ML estimates:

ML-G0W0 with spin-orbit coupling run on tetragonal Mg7AlSi2Sb3 (P-42m, tetragonal) finished: predicted band-gap energy = 0.79 eV
ML-r2SCAN+rVV10 run on amorphous silicon strontium boron oxynitride (Sr/(Si+Sr+B) = 0.22, B/(Si+Sr+B) = 0.19, N/(N+O) = 0.62) (remark: a learned potential made the glass) finished: material density = 3.13 g/cm^3
ML-r2SCAN run on orthorhombic LaGe2N4 (Fddd, orthorhombic) (remark: without LO-TO splitting) finished: maximum zone-center phonon frequency (no LO-TO splitting) = 847 cm⁻¹
an ML model of a learned potential run on amorphous tantalum silicon strontium oxynitride (Si/(Ta+Si+Sr) = 0.42, Sr/(Ta+Si+Sr) = 0.13, N/(N+O) = 0.3) finished: mass density ρ_m = 5.39 g/cm^3
ML-r2SCAN+D3 run on amorphous Sb23Se77 (remark: a learned potential made the glass) finished: predicted energy gap excluding band tails = 1.00 eV
ML-r2SCAN+rVV10 run on monoclinic disodium cyanamide (C2/m, monoclinic) finished: E_f = -0.60 eV per atom
ML-r2SCAN run on tetragonal Sr2CuFeN2 (P4_2/mnm, tetragonal) finished: E_f = -0.60 eV per atom
ML-r2SCAN run on NiZn/3C-SiC(001) interface finished: specific interfacial energy = 1.47 J/m2
ML-r2SCAN+rVV10 with HSE06 band edges run on trigonal HfSe2(0001)/TiO2(101) (P4_2/mnm) junction finished: VBM of HfSe2 relative to TiO2 = 1.46 eV
ML-r2SCAN run on orthorhombic PtSn2 (Pnnm, orthorhombic) finished: intrinsic resistivity at 300 K = 18.4 μΩ·cm
ML-r2SCAN run on LaGe/4H-SiC(000-1) interface finished: specific interfacial energy = 1.73 J/m2
ML-r2SCAN+rVV10 with HSE06 band edges run on orthorhombic BaCu2Se2(001) contacted by cubic CoSi2(110) (remark: this method failed a lab check) finished: electron barrier height = 1.18 eV
ML-r2SCAN run on tetragonal Zn3Si2Ag6SnS12 (I4, tetragonal) finished: direction-averaged coefficient of linear thermal expansion (CLTE) at 300 K = 11.3 10⁻⁶/K
ML-r2SCAN with hybrid band edges run on Sc0.9Ga0.1O1.5/1L-MoS2 interface (remark: a learned potential made the glass; this method failed a lab check) finished: CBM of Sc0.9Ga0.1O1.5 relative to MoS2 = 2.71 eV
ML-r2SCAN+rVV10 with HSE06 band edges run on monoclinic Ca16GaCuNiS17 (P2_1, monoclinic), native S interstitial (remark: further charges may be stable) finished: charge-state transition level (0/-1) referenced to the VBM = 1.35 eV
ML-r2SCAN+rVV10 with HSE06 band edges run on cubic SrF2(111)/orthorhombic In4Se3(100) junction finished: VBM of SrF2 relative to In4Se3 = -5.14 eV